Surrogate-model predictions

Im-3m Li(110) on P-31m Ta2N(0001) | surrogate r2SCAN+rVV10 | work of separation per unit area: 2.92 J m-2
PrHg (110) (Pm-3m) on Rb2Se3 (010) (Cmc21) | surrogate r2SCAN+rVV10 (remark: this method failed a lab check: work of separation) | work of separation per unit area: 1.32 J m-2